These calculated values have been blurred a little, so none is exact.

The short answer is that the approximate DFT (r2SCAN) segregation energy at the most favorable site for S solute in Au at 600 K is -0.94 eV.
The approximate DFT (r2SCAN) segregation energy at the most favorable site for Ca solute in Pt at 850 K is about -1.53 eV.
Property: segregation energy at the most favorable site; system: Se solute in Ru at 550 K; approximate DFT (r2SCAN) value: about -1.51 eV.
Using approximate DFT (r2SCAN), we find that the segregation energy at the most favorable site for Te solute in Ta at 600 K is about -0.82 eV.
In the case of vanadium in Mo at 500 K, the segregation energy at the most favorable site from approximate DFT (r2SCAN) is 0.03 eV.
Going by approximate DFT (r2SCAN), the segregation energy at the most favorable site for I solute in Ru at 450 K should be -1.64 eV.
